Estimated by a model fitted to DFT

According to estimated r²SCAN+rVV10, P4/nmm BiOF(001) on P21/c LaTaO4(001) has a work of separation of 0.89 J/m². According to estimated r²SCAN+rVV10, Sc₃InN(100) on an Ag₃Sn(001) substrate has a work of separation of 2.08 J/m². At the estimated r²SCAN+rVV10 level, Sr₂Nb₅O₉(001) on a TaN(101̄0) (P6̄2m) substrate shows a work of separation of 2.47 J/m². According to estimated r²SCAN+rVV10, Pmmn Cu3Ge(001) on I-42d AgAlS2(110) (remark: this method failed a lab check: work of separation) has a work of separation of 1.19 J/m². According to estimated r²SCAN+rVV10, ZnO(112̄0) on a Mg₂GeO₄(111) substrate has a work of separation of 1.8 J/m². According to estimated r²SCAN+rVV10, TiO(001) on a CuAl₂(110) substrate has a work of separation of 1.95 J/m². According to estimated r²SCAN+rVV10, SrIn₂P₂(0001) on a BaTe(100) substrate has a work of separation of 0.77 J/m². At the estimated r²SCAN+rVV10 level, P63/mmc Re(0001) on P-3m1 Sb2Te(0001) shows a work of separation of 1.9 J/m². According to estimated r²SCAN+rVV10, Rh(111) on a GaS(0001) substrate (remark: this method failed a lab check: work of separation) has a work of separation of 1.21 J/m². At the estimated r²SCAN+rVV10 level, an AgMg(110)/Ti-terminated CaTiO₃(010) stack (remark: this method failed a lab check: a work of adhesion's change between two substrates) shows a work of separation of 1.24 J/m². According to estimated r²SCAN+rVV10, Dy(0001) on a Sb₂Te(0001) substrate has a work of separation of 1.92 J/m². According to estimated r²SCAN+rVV10, cubic C(100) on a LiTa₃O₈(110) substrate has a work of separation of 1.26 J/m². At the estimated r²SCAN+rVV10 level, K₂Se(110) on an AgScO₂(0001) substrate shows a work of separation of 1.4 J/m². At the estimated r²SCAN+rVV10 level, FeAl₃Si₂(001) on a ZrCoBi(110) substrate (remark: this method failed a lab check: work of separation) shows a work of separation of 2.61 J/m². At the estimated r²SCAN+rVV10 level, ZrSi₂(001) on a RbTbS₂(101̄4) substrate (remark: this method failed a lab check: work of separation) shows a work of separation of 0.75 J/m². At the estimated r²SCAN+rVV10 level, TaB₂(101̄2) on a SiC(110) (F4̄3m) substrate (remark: this method failed a lab check: work of separation) shows a work of separation of 3.5 J/m². According to estimated r²SCAN+rVV10, I4/mcm TlInSe2(100) on I4/mmm Na2HgO2(001) has a work of separation of 0.22 J/m². According to estimated r²SCAN+rVV10, Fm-3m Ag(110) on Pmc21 InGaN2(100) [wurtzite (11-20)] (remark: this method failed a lab check: work of separation) has a work of separation of 1.44 J/m². At the estimated r²SCAN+rVV10 level, cubic C(100) on a LaInO₃(100) substrate shows a work of separation of 2.25 J/m². According to estimated r²SCAN+rVV10, P63/mmc Hf3Al3C5(0001) on Pnma LaAsTe(001) (remark: this method failed a lab check: work of separation) has a work of separation of 1.54 J/m². According to estimated r²SCAN+rVV10, IrSi(011) on a ThP(100) substrate has a work of separation of 2.02 J/m². According to estimated r²SCAN+rVV10, TaS₂(0001) on an OsP₂(010) substrate (remark: this method failed a lab check: work of separation) has a work of separation of 0.94 J/m². According to estimated r²SCAN+rVV10, ZrSi(010) on a K(100) substrate has a work of separation of 0.99 J/m². At the estimated r²SCAN+rVV10 level, P63/mmc Ho(10-10) on Fm-3m Pt(111) shows a work of separation of 5.13 J/m². At the estimated r²SCAN+rVV10 level, Re(0001) on a Ni₃P(110) substrate shows a work of separation of 3.71 J/m². According to estimated r²SCAN+rVV10, 6H SiC(0001)B on a WS₂(0001) substrate has a work of separation of 0.55 J/m². At the estimated r²SCAN+rVV10 level, Nb₂O₅(100) on a ZnPdF₆(0001) substrate shows a work of separation of 0.44 J/m². According to estimated r²SCAN+rVV10, P6/mmm LaGa2(10-11) on P21/c As2Se3(010) (remark: this method failed a lab check: work of separation) has a work of separation of 1.03 J/m². At the estimated r²SCAN+rVV10 level, FeNi(001) on a TiAl₃(001) substrate shows a work of separation of 3.55 J/m². According to estimated r²SCAN+rVV10, MgSe(100) on a La₂TiO₅(100) substrate has a work of separation of 1.38 J/m². At the estimated r²SCAN+rVV10 level, I4/mcm Co2B(110) on I4/mcm CuAl2(110) shows a work of separation of 4.05 J/m². At the estimated r²SCAN+rVV10 level, R-3m SrCN2(11-20) on I4/mmm Ba2HfS4(110) shows a work of separation of 0.59 J/m².